Estimates for ideal, clean interfaces

At the surrogate r2SCAN+rVV10 level, AgGaSe2(101) grown on PbSe(110) shows a separation work of 0.5 J m⁻². At the surrogate r2SCAN+rVV10 level, CaTi2O4(001) grown on Ni2Ge(001) shows a separation work of 1.91 J m⁻².